# Learned estimates of DFT results (not calculations)

When amorphous Sr77Ti8B7Si8 oxide is calculated with ML-r²SCAN with HSE06's shift (remark: a learned potential made the glass; this method failed a lab check), the estimated optical band gap (Tauc) is 4.43 eV.